According to ML-r2SCAN and r2SCAN+rVV10, vacancy-ordered double perovskite cesium hafnium iodide has a static k value of 7.1.
At the ML-r2SCAN+U and HSE06 level, LiV5MoO6F12 (P-1) shows a static k value of 11.5.
According to ML-r2SCAN, Ga16Sn7GeTe8 (C2/m) has a static k value of 18.8.
According to ML-r2SCAN+U and HSE06, MgCGe2O6 (C2/c) has a static k value of 7.4.
At the ML-r2SCAN level, Ge3N4 (P1) shows a static k value of 9.9.
At the ML-r2SCAN level, Sr2CdH4F2 (I4/mmm) shows a static k value of 13.4.
According to ML-r2SCAN+U and HSE06, Li6V4Ni15B4O28 (P21) has a static k value of 10.2.
At the ML-r2SCAN+U+rVV10 and HSE06 level, Ce2NiF10·8H2O (P21/c) shows a static k value of 7.3.
At the ML-r2SCAN and r2SCAN+rVV10 level, RbOH (P21/m) shows a static k value of 7.5.
According to ML-r2SCANh, Y2O2S (yttrium oxysulfide) (P2/c) has a static k value of 13.1.
According to ML-HSEsol, ordered CsZn0.875Cd0.125P (P4/nmm) has a static k value of 13.5.
At the ML-r2SCAN+U and HSE06 level, K3CoO4 (potassium cobalt oxide) (Fmm2) shows a static k value of 7.5.
At the ML-r2SCAN level, Sn7Te4P2SN6 (Pc) shows a static k value of 42.7.
According to ML-HSE06, CaTa2O6 (calcium metatantalate) (P21) has a static k value of 39.0.
According to ML-r2SCAN, La3Y5Sc11In9O42 (C2) has a static k value of 18.8.
According to ML-r2SCAN, Zn3(AsO4)2 (C2/c) has a static k value of 7.6.
At the ML-r2SCAN+U and HSE06 level, RaCrSi4O10 (P4/ncc) shows a static k value of 6.40.
At the ML-r2SCAN level, Tl2Ti2O5 (C2/m) shows a static k value of 32.4.
At the ML-r2SCAN and r2SCAN+rVV10 level, Tl3SiTe3 (P-1) shows a static k value of 26.7.
At the ML-r2SCAN level, Sr2CaSc2O6 (strontium calcium scandium oxide) (P3) shows a static k value of 17.7.
At the ML-r2SCAN and r2SCAN+rVV10 level, Sr2Sb2O2Se3 (Ama2) shows a static k value of 53.5.
At the ML-PBEsol+U level, Na2Mg2Mn6Be3O18 (P-1) shows a static k value of 14.4.
According to ML-r2SCAN, ordered Ba0.4Sr0.6TiO3 (Fd-3m) has a static k value of 204.
At the ML-r2SCAN level, Si2B7As7 (P-3) shows a static k value of 9.0.
At the ML-r2SCAN level, CsZnF3 (cesium zinc trifluoride) (P63/mmc) shows a static k value of 7.8.
According to ML-HSE06+D3, In8W7Se14S8 (R3) has a static k value of 10.8.
At the ML-HSE06+D3 level, K2NHS2O6 (dipotassium imidodisulfate) (C2/c) shows a static k value of 5.56.
According to ML-r2SCAN, K3ScNbAsO7 (I-4m2) has a static k value of 21.9.
At the ML-r2SCAN+U and HSE06 level, Li3Co2TaO6 (lithium cobalt tantalum oxide) (C2/m) shows a static k value of 21.9.
At the ML-r2SCAN level, Ca4Ti3O10 (calcium titanium oxide) (Fmm2) shows a static k value of 87.
At the ML-r2SCAN and HSE06 level, Y2AlFeO6 (yttrium aluminum iron oxide) (R3) shows a static k value of 19.8.
At the ML-r2SCAN and r2SCAN+rVV10 level, ReC2O2I2 (R-3) shows a static k value of 5.80.